a PdGe/Ga2AsP(001) Schottky contact was studied in ML-r2SCAN with HSE06 band edges (remark: this method failed a lab check), where its electron barrier equals 1.20 eV. Within ML-r2SCAN with HSE06 band edges, an aluminum atom occupying a silicon lattice site (Al_Si) in GaSiCN in I2_12_12_1, no. 24 (remark: further charges may be stable) is found to have a transition level above valence band (0/-1) of 0.41 eV. Na4BeAlSi4O12Br in I-4, no. 82 was studied in ML-r²SCAN, where its hole mass equals 21.1 m_e. Ca6HfTiGe10 in P63/mcm was studied in ML-r²SCAN, where its phonon-limited resistivity at 300 K equals 83 μΩ cm. a V3Pt/6H-SiC(000-1) Schottky contact was studied in ML-r2SCAN with HSE06 band edges (remark: this method failed a lab check), where its electron barrier equals 1.06 eV. Within ML-r2SCAN with hybrid band edges, the amorphous Al0.8Si0.2O1.6–InGaP2 interface (remark: a learned potential made the glass; this method failed a lab check) is found to have an electron barrier of 2.64 eV. the SrMoO4(101) (I4_1/a)/MoSe2(0001) (P6_3/mmc) interface was studied in ML-r2SCAN+rVV10 with HSE06 band edges, where its valence offset (film less substrate) equals -1.53 eV. Within ML-r2SCAN+rVV10 with HSE06 band edges, Fd-3m NdPt2(111) on I4/mmm CaO2(001) (remark: this method failed a lab check; 4f levels left out) is found to have an electron barrier of 1.99 eV. Within ML-r2SCAN+U, BaSrCoWO6 in R3m is found to have a mean electron mass of 2.17 m_e. The (010) surface of MgIrPdZn in Pmmm was studied in ML-r²SCAN, where its surface energy equals 1.75 J/m2. monolayer MoSi2N4 on Ta2Se was studied in ML-r2SCAN+rVV10, where its unrelaxed work of separation equals 0.34 J/m². Within ML-r²SCAN, CeRh3B2 in P6/mmm, no. 191 is found to have a bulk modulus of 218 GPa. an amorphous SiO2–HfO2 dielectric stack incorporating a layer of Gd–Ga–O with cation fractions of 75% Gd and 25% Ga was studied in ML-r²SCAN (remark: a learned potential made the glass; this method failed a lab check; the HfO2 is largely crystalline), where its threshold shift equals -0.345 V. Within ML-r2SCAN+rVV10, C13H12Br2O2Zn in P-1 is found to have a hole mass of 7.1 m_e. Vanadium vacancy hopping in KV3O6(SeO3)2 in P6_3, no. 173 (ion charge: 1, path: the easiest) was studied in ML-HSE06 on a learned potential's paths, where its migration barrier equals 1.93 eV. Zr2Sc5Ti3Ag5S20 in P-1, no. 2 was studied in ML-r²SCAN (remark: without LO-TO splitting), where its top optical phonon equals 368 cm-1. melt-quenched amorphous Ag60Zr8Te32 was studied in ML-r2SCAN+rVV10 (remark: a learned potential made the glass), where its Young's modulus equals 43.1 GPa. The (10-10) face of LaCoSn in P-62m, no. 189 was studied in ML-r2SCAN+rVV10, where its surface energy equals 1.24 J/m2. Cs2TeSe3 in P2_1/c, no. 14 was studied in ML-r2SCAN+rVV10, where its energy of formation equals -0.89 eV/atom. Within ML-HSE06, Ti vacancy in Ti2RhIrSi2 in Pm (remark: further charges may be stable) is found to have a transition level above valence band (+1/0) of 0.45 eV. a PdZn/InAs(001) Schottky contact was studied in ML-r2SCAN with HSE06 band edges (remark: this method failed a lab check), where its electron barrier equals -0.37 eV. the Ga0.375Al0.625As/MgS interface grown on GaAs0.6875Sb0.3125(001) was studied in ML-HSE06 + spin-orbit coupling (remark: this method failed a lab check), where its hole barrier from the first layer into the second equals 2.31 eV. Mg2Pt3O8 in C2 was studied in ML-r²SCAN, where its energy of formation equals -1.33 eV/atom. Within ML-r²SCAN, Sr2AgBi in Fm-3m is found to have a bulk modulus of 33.5 GPa. CrCo7Bi7AsS40 in C2, no. 5 was studied in ML-r²SCAN, where its bulk modulus equals 32.2 GPa. Within ML-r2SCAN+U, RbSr(SO4)F·2H2O in P2_1/m, no. 11 is found to have a hole mass of 17.6 m_e. Within ML-r2SCAN with HSE06 band edges, a magnesium atom occupying a dysprosium lattice site (Mg_Dy) in DyPS4 in I4_1/acd, no. 142 (remark: further charges may be stable; 4f levels left out) is found to have a transition level above valence band (0/-1) of 0.86 eV. LaZrPt in I4/mmm, no. 139 was studied in ML-r²SCAN, where its phonon-limited resistivity at 300 K equals 44.6 μΩ cm. C20H14SSe in P222 was studied in ML-r2SCAN+rVV10, where its mean lattice thermal conductivity with one isotope of each element at 300 K by the Boltzmann equation in r2SCAN equals 1.49 W/(m K). Within ML-HSE06, the (100) face of Cs2KZrOF5 in I4mm, no. 107 (from the bulk band edges) is found to have an ionization energy of 6.35 eV. Within ML-r2SCAN, quasi-harmonic to first order, Sc2CoInC in P4/mmm, no. 123 is found to have a mean linear thermal expansion at 300 K by r2SCAN of 8.8 10⁻⁶/K. Within ML-r²SCAN, TaMo2Re in Immm, no. 71 is found to have a shear modulus of 140 GPa.